# A fitted model's guesses (not calculations)

With ML-r²SCAN+rVV10, we obtain for Cs3AsS4 [Pnma, no. 62] (at 300 K) a median lifetime of heat-carrying phonons of 5.2 ps. With ML-r²SCAN, we obtain for CaAgAs [P63/mmc] (at 300 K) a median lifetime of heat-carrying phonons of 4.6 ps.